We used a machine-learned model to estimate what the named method would give for every value below; these are not calculations or measurements. Some random noise has been added.

Checked the ML-estimated r²SCAN bulk-to-interface transfer energy (dopant energy at the best interface site minus that in the semiconductor) for a single N interstitial in the interfacial region of Ag/Si(110) (remark: an idealized interface) and got -1.9 eV.
This section concerns a substitutional Sn atom at the interface of SiGe(110) with an overlayer of ScRh (remark: an idealized interface), whose dopant segregation energy (best interface site relative to the semiconductor interior, negative if the interface is preferred) in ML-estimated r²SCAN is -0.55 eV.
For an interface between Cd (hcp) and Si(111) containing the Mg-on-Si substitution (remark: an idealized interface), ML-estimated r²SCAN gives the interfacial segregation energy as about -1.8 eV.
We consider B substituting for Ge at the junction of ScGe and Ge(001) (remark: an idealized interface), for which the ML-estimated r²SCAN dopant segregation energy (best interface site relative to the semiconductor interior, negative if the interface is preferred) is -0.7 eV.
Estimated segregation energy (minimum dopant energy over interface sites minus its energy within the semiconductor) for an extra C atom between lattice sites where Ir2Si (Co2Si type) meets Ge(110) (remark: an idealized interface) (ML-estimated r²SCAN): about -2.6 eV.
For a system consisting of one Si atom in place of a host Ge atom at the boundary between Ge(110) and a film of V3Ge (relaxed from COD 1538974) (remark: an idealized interface), the ML-estimated r²SCAN segregation energy per atom (most stable interface position minus a position inside the semiconductor) is -0.52 eV.
